Estimates, from a fitted model

Columns: ML-estimated band gap E_g [eV]; ML-estimated melting point [kelvins]
WSe0.6Te1.4: 0.9 1490
LiHg2Te4Al: 1.2 971
Ce2KSbS5: 1.6 1426
LaTeF: 1.8 1768
Cd0.01Mg0.99Se: 4.6 1815
Sc2SeO2: 2.7 2139
La0.4B0.6InO3: 3.8 1912
RbEuMnSiS5: 1.8 1278